Estimated by a model fitted to DFT

According to ML-r2SCAN+rVV10, I4/mmm MoSi2(101) on Cmcm NbB(010) has a work of separation of 4.36 J/m^2.
According to ML-r2SCAN+rVV10, I41/amd TiO2(101) on Pnma TlAgTe(101) has a work of separation of 0.42 J/m^2.
According to ML-r2SCAN+rVV10, YRh₂(100) on a hexagonal Co(0001) substrate has a work of separation of 3.33 J/m^2.
At the ML-r2SCAN+rVV10 level, LiPb(112̄0) on a K(110) substrate shows a work of separation of 0.61 J/m^2.
At the ML-r2SCAN+rVV10 level, TaN(112̄0) [P6̄2m] on a MnPt(101) substrate shows a work of separation of 2.57 J/m^2.
According to ML-r2SCAN+rVV10, Cu3Au(111) on W-ended WC(0001) (tungsten carbide structure) (remark: this method has passed no lab check, and failed one on pairs that react) has a work of separation of 3.96 J/m^2.
At the ML-r2SCAN+rVV10 level, BAs(110) on a CdTe(110) substrate shows a work of separation of 0.57 J/m^2.
At the ML-r2SCAN+rVV10 level, Ti₄O₅(001) on a NaF(100) substrate (remark: this method failed a lab check: work of separation) shows a work of separation of 0.88 J/m^2.
At the ML-r2SCAN+rVV10 level, Ti₃O(101̄1) on a Pd₇Se₄(010) substrate shows a work of separation of 4.58 J/m^2.
At the ML-r2SCAN+rVV10 level, NiAl(111) on a RuB₂(110) substrate shows a work of separation of 3.68 J/m^2.
At the ML-r2SCAN+rVV10 level, Fm-3m SrS(100) on Pnnm CaCl2(010) shows a work of separation of 0.52 J/m^2.
At the ML-r2SCAN+rVV10 level, FeCo(110) on a Ga₂Se₃(010) substrate (remark: this method failed a lab check: work of separation) shows a work of separation of 1.59 J/m^2.
At the ML-r2SCAN+rVV10 level, Y(0001) on top of B-terminated YB₂(0001) (remark: this method has passed no lab check, and failed one on pairs that react) shows a work of separation of 5.33 J/m^2.
According to ML-r2SCAN+rVV10, Sc₂C(011̄1) on a SiC₂N₄(110) substrate (remark: this method failed a lab check: work of separation) has a work of separation of 1.18 J/m^2.
At the ML-r2SCAN+rVV10 level, TiSi₂(001) [Fddd] on a wurtzite CuI(0001)B substrate (remark: this method failed a lab check: work of separation) shows a work of separation of 1.11 J/m^2.
According to ML-r2SCAN+rVV10, TiN(100) on a LaN(100) substrate (remark: this method failed a lab check: work of separation) has a work of separation of 1.18 J/m^2.
At the ML-r2SCAN+rVV10 level, LuIr₂(110) on a TiB₂(0001) substrate shows a work of separation of 5.87 J/m^2.
According to ML-r2SCAN+rVV10, Bi(011̄2) on a Na(110) substrate has a work of separation of 0.99 J/m^2.
According to ML-r2SCAN+rVV10, Al(111) on a Sr₃V₂O₈(0001) substrate (remark: this method failed a lab check: work of separation) has a work of separation of 0.74 J/m^2.
According to ML-r2SCAN+rVV10, PtGe₂(110) on a Sr₃Sn₂O₇(100) substrate (remark: this method failed a lab check: work of separation) has a work of separation of 0.96 J/m^2.
At the ML-r2SCAN+rVV10 level, Ti₂InN(101̄0) on a Ti₂O(101̄0) substrate shows a work of separation of 3.49 J/m^2.
At the ML-r2SCAN+rVV10 level, AlTaO₄(010) on a SrCaGe(100) substrate shows a work of separation of 1.33 J/m^2.
According to ML-r2SCAN+rVV10, C2/c Ba2ZnO3(001) on Fm-3m AgBr(100) has a work of separation of 0.89 J/m^2.
At the ML-r2SCAN+rVV10 level, ZrH₂(101) on a Tb₂O₂Te(103) substrate (remark: this method failed a lab check: work of separation) shows a work of separation of 1.25 J/m^2.
According to ML-r2SCAN+rVV10, Ni₃P(110) on a NiB(010) substrate has a work of separation of 3.65 J/m^2.
At the ML-r2SCAN+rVV10 level, Pd₃Sn(110) on an Ac(111) substrate shows a work of separation of 3.38 J/m^2.
According to ML-r2SCAN+rVV10, Al(111) on a Fe₃Al(100) substrate has a work of separation of 3.59 J/m^2.
At the ML-r2SCAN+rVV10 level, RhSi(110) on a LaPt₂(110) substrate shows a work of separation of 3.08 J/m^2.
According to ML-r2SCAN+rVV10, RuAl(100) on a TaB₂(101̄2) substrate has a work of separation of 5.07 J/m^2.
At the ML-r2SCAN+rVV10 level, Ga(010) on top of MoB(110) (remark: this method has passed no lab check, and failed one on pairs that react) shows a work of separation of 2.52 J/m^2.
According to ML-r2SCAN+rVV10, Fm-3m Ag(100) on I4/mcm TlInTe2(100) (remark: this method failed a lab check: work of separation) has a work of separation of 0.74 J/m^2.
According to ML-r2SCAN+rVV10, Nb(110) on a ZnSnP₂(110) substrate (remark: this method failed a lab check: work of separation) has a work of separation of 2.85 J/m^2.